According to ML-r2SCAN, Mg2 Pd9 Zn1 (No. 123) has an average interband ε₂ between 800 and 2500 nm of 31.8.
According to ML-r2SCAN, Mn6 Pt14 Rh3 Zn27 (No. 216) has an average interband ε₂ between 800 and 2500 nm of 43.8.